Machine-learning estimates for possibly hypothetical materials (not simulated directly).

AgGaMg2S4 (space group Pmn21, #31)
functional: ML-TASK
predicted electronic band gap: 3.99 eV